Values estimated by a neural network for materials that may not exist (not calculations):

ML-DFT (r2SCAN) predicts that non-crystalline B₀.₅H₀.₃₂C₀.₁₂Al₀.₀₆ (ρ = 1.851 g/cm³) (remark: a learned potential made the glass) has a static dielectric constant of 9.
ML-DFT (r2SCAN) predicts that non-crystalline Zr₀.₅₉Al₀.₄₁Ox (remark: a learned potential made the glass) has a static dielectric constant of 18.
ML-DFT (r2SCAN) gives non-crystalline S₀.₃₂P₀.₂₉Ge₀.₂₆Se₀.₁₃ (remark: a learned potential made the glass) a static dielectric constant of 10.
ML-DFT (r2SCAN) gives non-crystalline SnSiOx (Sn:Si = 65:35) (remark: a learned potential made the glass) a static dielectric constant of 10.
ML-DFT (r2SCAN) predicts that non-crystalline Sn₀.₅₅S₀.₂₉Zn₀.₁₆ (remark: a learned potential made the glass) has a static dielectric constant of 27.
ML-DFT (r2SCAN) gives non-crystalline gallium aluminum oxynitride (Ga₀.₈₇Al₀.₁₃O₀.₆₇₃N₀.₅₅₁) (remark: a learned potential made the glass) a static dielectric constant of 12.
ML-DFT (r2SCAN) predicts that amorphous Zr31Hf32La31Al6 oxynitride with 42% N (remark: a learned potential made the glass) has a static dielectric constant of 25.
ML-DFT (r2SCAN) gives non-crystalline Sb₀.₅₂S₀.₃₄Te₀.₁₄ (remark: a learned potential made the glass) a static dielectric constant of 33.
ML-DFT (r2SCAN) gives non-crystalline Te₀.₈₃Ta₀.₁₇Ox (remark: a learned potential made the glass) a static dielectric constant of 24.
ML-DFT (r2SCAN) predicts that non-crystalline Ge₀.₅₂Sn₀.₂₄Te₀.₂₄ (remark: a learned potential made the glass) has a static dielectric constant of 32.
ML-DFT (r2SCAN) predicts that amorphous Ga45P21Se21Te13 (remark: a learned potential made the glass) has a static dielectric constant of 15.
ML-DFT (r2SCAN) gives non-crystalline Zn₀.₄₇In₀.₄₂Hf₀.₁₁Ox (remark: a learned potential made the glass) a static dielectric constant of 16.
ML-DFT (r2SCAN) predicts that non-crystalline Hf₀.₈₆Ga₀.₀₈Ca₀.₀₆Ox (remark: a learned potential made the glass) has a static dielectric constant of 18.
ML-DFT (r2SCAN) gives non-crystalline Sn₀.₄₇Zn₀.₃₃Lu₀.₂Ox (remark: a learned potential made the glass) a static dielectric constant of 15.
ML-DFT (r2SCAN) gives non-crystalline N₀.₄₆Mo₀.₄₅O₀.₀₉ (ρ = 2.589 g/cm³) (remark: a learned potential made the glass) a static dielectric constant of 18.
ML-DFT (r2SCAN) predicts that non-crystalline Sn₀.₄₄Sb₀.₃₂Se₀.₂₄ (remark: a learned potential made the glass) has a static dielectric constant of 37.
ML-DFT (r2SCAN) predicts that amorphous Hf39Te32Ti29 oxide (remark: a learned potential made the glass) has a static dielectric constant of 20.
ML-DFT (r2SCAN) predicts that amorphous S85B15 oxide (remark: a learned potential made the glass) has a static dielectric constant of 5.7.
ML-DFT (r2SCAN) gives non-crystalline tin silicon zirconium oxynitride (Sn₀.₇₁Si₀.₁₈Zr₀.₁₁O₀.₈N₀.₈) (remark: a learned potential made the glass) a static dielectric constant of 21.
ML-DFT (r2SCAN) predicts that non-crystalline TiSnOx (Ti:Sn = 72:28) (remark: a learned potential made the glass) has a static dielectric constant of 24.
ML-DFT (r2SCAN) gives non-crystalline Sn₀.₅₇In₀.₂₈Ta₀.₁₅Ox (remark: a learned potential made the glass) a static dielectric constant of 16.
ML-DFT (r2SCAN) gives non-crystalline Ga₀.₈₅Hf₀.₁₅Ox (remark: a learned potential made the glass) a static dielectric constant of 12.
ML-DFT (r2SCAN) gives non-crystalline Al₀.₇₇Te₀.₂₃Ox (remark: a learned potential made the glass) a static dielectric constant of 11.
ML-DFT (r2SCAN) gives amorphous As36In15Te27Po22 (remark: a learned potential made the glass) a static dielectric constant of 26.